Neural-network predictions for materials that may not exist

ML-r2SCAN+rVV10 run on non-crystalline Ge52S43Se5 (remark: a learned potential made the glass) finished: per-atom formation energy = -0.14 eV atom⁻¹
ML-r2SCAN+rVV10 run on non-crystalline 63HfO2-30.1Nb2O5-6.8Ta2O5 (mol%) (remark: a learned potential made the glass) finished: per-atom formation energy = -3.24 eV atom⁻¹
ML-r2SCAN+rVV10 run on amorphous In14Ga22Sn5Si59 (remark: a learned potential made the glass) finished: per-atom formation energy = 0.12 eV atom⁻¹
ML-r2SCAN+rVV10 run on amorphous Si53Ag41Zn6 oxide (remark: a learned potential made the glass) finished: per-atom formation energy = -2.20 eV atom⁻¹
ML-r2SCAN+rVV10 run on non-crystalline 32Ga2O3-32In2O3-36.1SnO2 (mol%) (remark: a learned potential made the glass) finished: per-atom formation energy = -1.86 eV atom⁻¹
ML-r2SCAN+rVV10 run on non-crystalline 36.1Al2O3-50.3HfO2-13.6TiO2 (mol%) (remark: a learned potential made the glass) finished: per-atom formation energy = -3.43 eV atom⁻¹
ML-r2SCAN+rVV10 run on non-crystalline 76.5SiO2-16.7B2O3-3.7Na2O-3.1P2O5 (mol%) (remark: a learned potential made the glass) finished: per-atom formation energy = -2.81 eV atom⁻¹
ML-r2SCAN+rVV10 run on amorphous Si10Se51S39 (remark: a learned potential made the glass) finished: per-atom formation energy = -0.08 eV atom⁻¹
ML-r2SCAN+rVV10 run on amorphous Si3S77Te20 (remark: a learned potential made the glass) finished: per-atom formation energy = 0.07 eV atom⁻¹
ML-r2SCAN+rVV10 run on non-crystalline Al0.68La0.28Zr0.04O0.96N0.373 (remark: a learned potential made the glass) finished: per-atom formation energy = -2.81 eV atom⁻¹
ML-r2SCAN+rVV10 run on amorphous In59W21Sn15P5 oxide (remark: a learned potential made the glass) finished: per-atom formation energy = -1.95 eV atom⁻¹
ML-r2SCAN+rVV10 run on non-crystalline 84.6HfO2-8.2Al2O3-5.5MgO-1.6La2O3 (mol%) (remark: a learned potential made the glass) finished: per-atom formation energy = -3.64 eV atom⁻¹
ML-r2SCAN+rVV10 run on non-crystalline 68.4GeO2-31.6Nb2O5 (mol%) (remark: a learned potential made the glass) finished: per-atom formation energy = -2.28 eV atom⁻¹
ML-r2SCAN+rVV10 run on non-crystalline Ge26Sb17S27Te30 (remark: a learned potential made the glass) finished: per-atom formation energy = -0.07 eV atom⁻¹
ML-r2SCAN+rVV10 run on non-crystalline 54.7Nb2O5-34B2O3-11.3ZrO2 (mol%) (remark: a learned potential made the glass) finished: per-atom formation energy = -2.77 eV atom⁻¹
ML-r2SCAN meta-GGA run on a-Co65Pb18P17 (remark: a learned potential made the glass) finished: per-atom formation energy = 0.04 eV atom⁻¹